Estimates, from a fitted model

Each compound, then its ML-estimated band gap energy [eV]
FeAg3Te11F2: 0.62
KVWO5: 1.6
C7H5K0.8Na0.2O5S: 3.8
Sm2Te4O9.9S1.1: 3.4
Ag0.97H0.03TeO3: 2.5
Cd0.75In1.9As0.2Ag0.2Te4: 0.8
Ho3Fe5O12: 1.9
FeTe2Se4: 0.8
Na0.9Li0.1H4F5: 10.9
ScNiAsO4: 3.2
AgCr0.95Bi0.05P2Se6: 0.9
H6B6CsF: 6.3
Cu3As3F0.2Cl0.8O10 (#29): 2.7
Ba0.9Sr0.1TePdO6: 2.0
NaSnPS4: 2.5
Sr2P2O6: 6.7
TlSnS2: 1.5
TbOF: 6.4
ZnAsS3: 2.4
CdPTe3: 1.5
Pb0.392Ba0.008Ca0.3Mg0.3MoO4 (#88): 3.5
CaLaMnO4: 1.8
Li0.12Na0.88AsSe2: 1.7
AgBiSb4S8: 1.2
VMg2YN4: 2.4
VSeS3: 1.1
Li1.18As0.4Se1.82: 1.8
Fe2Sn0.6Si0.4Se4: 0.60
SrGa2SiSe6: 2.8
Sr3Er2As4S16: 2.3
Nd(InSe2)3: 1.0
La2Mn4MoO14: 1.8